compound, symmetry, theory, elastic shear modulus [GPa]
In4RhGa8, P4/mmm, ML-r2SCAN meta-GGA, 13.4
Ti3V4Mo2, C2/m, ML-GGA-PBEsol, 46.8